# Predictions of a model fitted to DFT for possibly hypothetical materials

compound & symmetry & method & reflectance (λ = 650 nm) [%] \\
\hline
Ba$_{8}$SbAu$_{4}$ & R$\bar{3}$m, #166 & ML-r²SCAN & 46.0 \\
Nb$_{5}$Cu$_{3}$ & Cmmm, #65 & ML-r²SCAN & 63.1 \\